ML estimates for known or invented materials (not first-principles results).

Formula	Symmetry	System	Theory	Remark	Result
Ti5Si3	I4/mcm	-	ML-r2SCAN meta-GGA	-	Drude plasma energy ħΩ_p 2.30 eV
Sc2Al3In3N8	No. 40	-	ML-G0W0 with spin-orbit coupling	-	predicted energy band gap 2.96 eV
Si0.1875Ge0.8125/Si0.71875Ge0.28125 on Ge(001)	-	-	ML-HSE06 with spin–orbit coupling	this method failed a lab check	valence-band edge of Si0.1875Ge0.8125 above that of Si0.71875Ge0.28125 0.27 eV
interface between a-TaO1.82N0.45 and monolayer MoSe2	-	-	ML-r2SCAN with hybrid band edges	a learned potential made the glass; this method failed a lab check	conduction-band edge of Ta1O1.82N0.45 above that of MoSe2 0.42 eV
cubic Cr3Si(110)/rhombohedral KPrO2(0001) stack	-	-	ML-r2SCAN+rVV10 with HSE06 band edges	this method failed a lab check; 4f levels left out	Schottky barrier to the conduction band 3.65 eV
RuONCl3	No. 63	-	ML-r2SCAN meta-GGA	-	mh 3.9 m₀
Y(OH)Se	No. 11	Sn_Y center	ML-DD-RSH-CAM	further charges may be stable	(0/-) level relative to the valence band maximum 1.46 eV
Ge0.84375Si0.15625/Al0.1875Ga0.8125P0.5Sb0.5 heterostructure (substrate: Si0.78125Ge0.21875(001))	-	-	ML-HSE06 with spin–orbit coupling	this method failed a lab check	valence-band edge of Si0.15625Ge0.84375 above that of Al0.1875Ga0.8125P0.5Sb0.5 0.11 eV
Tl2Ag(001) slab	No. 47	-	ML-r2SCAN meta-GGA	-	workfunction 3.59 eV
Sb	No. 166	dilute-limit Ge incorporation	ML-r2SCAN+rVV10	-	solution enthalpy referenced to the pure solute element 0.27 eV
trigonal SiO2(10-10) on cubic PrCd(111)	-	-	ML-r2SCAN+rVV10	this method failed a lab check	W_sep 3.02 J/m²
CaTi10N14	No. 156	-	ML-HSE06 hybrid DFT	-	predicted energy band gap 1.29 eV